Estimates from a network trained on simulations for real and hypothetical materials:

ML-r2SCAN+rVV10 predicts that orthorhombic InVO4 (010)/orthorhombic IrGe (001) (remark: this method failed a lab check) has a work of separation of 1.36 J/m².